Estimates for ideal, clean interfaces

formula  theory  remark  result
NiAl(110) on TiAl-ended Ti3AlC(001) (antiperovskite structure)  ML-predicted r2SCAN+rVV10  this method has passed no lab check, and failed one on pairs that react  interface separation energy 3 J/m^2
Cmcm ZrSi2(010)/I4/m Nb5Te4(110) interface  ML-predicted r2SCAN+rVV10  -  work of separation per unit area 1.9 J/m^2
Pnma Ir2Si(001) on Pm-3m RbCaF3(110)  ML-predicted r2SCAN+rVV10  this method failed a lab check: work of separation  work of separation per unit area 0.7 J/m^2
P-6m2 TaN(10-10)/P-62m CaAgAs(10-10) interface  ML-predicted r2SCAN+rVV10  this method failed a lab check: work of separation  work of separation per unit area 1.1 J/m^2